Calculated results with some random noise added

[approximate HSE06] monoclinic HfO2 [P21/c], C on O's site next to Ca on Hf's site (remark: the host may rearrange around C_O–Ca_Hf(+1)): (+/0) defect level above the top of the valence band = 3.63 eV
[approximate HSE06] diamond (carbon), substitutional Be atom next to a substitutional Mg atom (Be_C–Mg_C): (-/2-) defect level above the top of the valence band = 3.26 eV